Output of a DFT surrogate for materials that may not exist.

tetragonal Na2AsH4 (I4/mmm, tetragonal); ML-r²SCAN; average phonon frequency 663 cm⁻¹
cubic Na8HfAs4 (Fd-3m, cubic); ML-r²SCAN; zone-center wavenumber ν_LO of the highest longitudinal mode 251 cm⁻¹
tetragonal Sc5Te4 (I4/m, tetragonal); ML-r²SCAN; imaginary part of the dielectric constant due to interband transitions at 0.5 eV 45
cubic ZrN(100) covered by hexagonal AlB2(10-12); ML-r²SCAN+rVV10; Φ(film) − Φ(substrate) 2.9 eV